{"compound": "GaSi8P", "space_group": "R3m, No. 160", "system": "(11-20) surface", "method": "ML-r2SCAN", "E_vac − E_VBM [eV]": 5.15}
{"compound": "LiBa4BiTe3", "space_group": "Pmmn", "system": "(001) surface", "method": "ML-r2SCAN", "E_vac − E_VBM [eV]": 3.50}
{"compound": "CaGaTiN3", "space_group": "P21", "system": "(101) surface", "method": "ML-r2SCAN", "E_vac − E_VBM [eV]": 4.30}
{"compound": "Na3H3Ge2As6", "space_group": "I-43m", "system": "(110) surface", "method": "ML-r2SCAN+rVV10", "E_vac − E_VBM [eV]": 4.42}
{"compound": "BaPtH6", "space_group": "R-3m, No. 166", "system": "(0001) surface", "method": "ML-r2SCAN", "E_vac − E_VBM [eV]": 5.01}
{"compound": "Ca2SnSe4", "space_group": "P-4, No. 81", "system": "(0 0 1) surface", "method": "ML-r2SCAN+rVV10", "E_vac − E_VBM [eV]": 5.72}
{"compound": "Cs5KTi2O7", "space_group": "P-1", "system": "(101) surface", "method": "ML-r2SCAN", "E_vac − E_VBM [eV]": 3.16}
{"compound": "MgGa2GeO6", "space_group": "C2/c, No. 15", "system": "(-1 1 3) surface", "method": "ML-r2SCAN", "E_vac − E_VBM [eV]": 7.33}